Estimated by a model fitted to DFT

formula	space group	system	method	result
bixbyite In2O3	Ia-3	Hf on In's site next to interstitial Cr	ML-estimated HSE06	association energy (positive means attraction) for (Hf_{In}–Cr_{i})⁺ from Hf_{In}⁺ + Cr_{i}⁰ 0.11 eV
wurtzite AlN	P63mc	Si on Al's site next to Zn on Al's site	surrogate HSE06	association energy (positive means attraction) for neutral pair from neutral constituents 5.34 eV